# Predictions of a model fitted to DFT for possibly hypothetical materials (not simulated directly)

Calculations on GaAuRb$_2$Cl$_6$ [P1, no. 1] with ML-DD-r2SCANH with spin-orbit coupling yield an estimated energy band gap of 6.35 eV.
Calculations on Bi$_2$Sn$_3$Zn$_4$Hf$_3$Sc$_2$CaSb [P$\bar{4}$m2, no. 115] with ML-HSE06 yield an estimated energy band gap of 0.00 eV.
Calculations on Ge$_{10}$H$_6$N$_2$O$_4$ [P$\bar{1}$, no. 2] with ML-HSE06 yield an estimated energy band gap of 2.03 eV.
Calculations on Pd$_2$La$_2$PbSrO$_8$ [P2$_1$, no. 4] with ML-HSE06 yield an estimated energy band gap of 1.72 eV.